Estimates from a network trained on simulations for known or invented materials (not simulated directly)

1. KLi$_2$Bi (Pmmn, #59), K and Li on each other's sites, charge: 0: ML-r2SCAN swap energy ΔE$_{swap}$ for two nearby atoms 1.21 eV
2. YHf$_2$NbC$_4$ (R-3m, #166): ML-r2SCAN shear modulus 174 GPa
3. Ca$_2$BiScO$_6$ (P2$_1$/c, #14), (11-1) slab: ML-r2SCAN surface energy 1.24 J/m²
4. Ca$_7$CN$_6$ (Pbcn, #60): ML-r2SCAN hole effective mass 5.7 m0
5. Cu (100)/ML arsenene junction: ML-r2SCAN+rVV10 with HSE06 band edges (remark: this method failed a lab check) Schottky barrier to the conduction band 0.70 eV
6. Te (P3$_1$21, #152), interstitial Pt atom: ML-DD-RSH-CAM (remark: further charges may be stable) (1+/0) donor level above the valence band 0.23 eV
7. HfCu$_4$Ga (F-43m, #216): ML-HSE06 predicted band gap 0.00 eV
8. interface of GaAsSb (43.75% Sb) with In$_{0.4375}$Al$_{0.0625}$Ga$_{0.5}$As$_{0.875}$Sb$_{0.125}$ (substrate: GaAs(001)): ML-HSE06 + SOC (remark: this method failed a lab check) conduction band offset E$_c$(second layer) − E$_c$(first layer) -0.41 eV